A fitted model's guesses for possibly hypothetical materials.

trigonal Hf4Rh3Cu in P321, #150 by ML-r2SCAN meta-GGA => magnetisation 0.032 T
orthorhombic Eu3ScAl2 in Immm, #71 by ML-r2SCAN meta-GGA => magnetisation 1.085 T
rhombohedral Eu6CrO12 in R-3, #148 by ML-r2SCAN meta-GGA => magnetisation 1.511 T
trigonal Ba3Al2MoO8 in P-3m1, #164 by ML-r2SCAN+U => magnetisation 0.026 T
rhombohedral Ti4VCN4 in R3m, #160 by ML-r2SCAN meta-GGA => magnetisation 0.005 T
K2CuTiO4 in P-1 by ML-r2SCAN+U => magnetisation 0.003 T
monoclinic Ba2Bi2CuMgF14 in C2/c, #15 by ML-r2SCAN meta-GGA => magnetisation 0.053 T
monoclinic Al3Ga24Fe15Ge2Au36 in P21/m, #11 by ML-r2SCAN meta-GGA => magnetisation 0.015 T
monoclinic In2PuBr6 in P21/c, #14 by ML-r2SCAN+U => magnetisation 0.147 T
hexagonal WCu3 in P63/mmc, #194 by ML-r2SCAN meta-GGA => magnetisation 0.014 T
orthorhombic Y2Ti2SiGe13Mo4 in C222, #21 by ML-r2SCAN meta-GGA => magnetisation 0.016 T
La4Gd2H8SeBr4 in P4mm by ML-r2SCAN+rVV10 => magnetisation 0.010 T
rhombohedral Zr5Ni7AgRh7 in R-3m, #166 by ML-r2SCAN meta-GGA => magnetisation 0.087 T
hexagonal Co2Pd in P63/mmc, #194 by ML-r2SCAN meta-GGA => magnetisation 1.311 T
Rb2Cu2Cr3O12 in P21 by ML-r2SCAN+U => magnetisation 0.012 T
hexagonal Ra3FeP3 in P63/m, #176 by ML-r2SCAN meta-GGA => magnetisation 0.000 T